Task: estimate the ML-r2SCAN result for V2Li3Al8 (I-43d, No. 220).
Answer: Debye temperature 600 K

Task: estimate the ML-r2SCAN result for MnFe6Sn14Pd6C (Cm, No. 8).
Answer: spin polarisation P(EF) -5 %

Q: What does ML-r2SCAN give for SrV2O6 (Pbcn)?
A: The phonon contribution to the Helmholtz free energy (T = 200 K) is 62 meV atom⁻¹.

Q: What does ML-r2SCAN give for Ba2TaN3 (C2/c, No. 15)?
A: The elastic anisotropy (universal index) is 0.6.

Q: What does ML-r2SCAN+rVV10 give for nickel selenide (NiSe) (P4/nmm, No. 129)?
A: The reflection dip wavelength λ_dip is 445 nm.

Task: estimate the ML-r2SCAN result for La2AgC (P21/c, No. 14).
Answer: worst-axis ρ0λ 41 ×10⁻¹⁶ Ω m²

Task: estimate the ML-r2SCAN result for Si12As12Ir2Os (P1).
Answer: electron polaron binding energy Ep 4 meV

Task: estimate the ML-r2SCAN+rVV10 result for TlMgKBr6 (P312, No. 149).
Answer: hole effective mass in the ab plane 5 m_0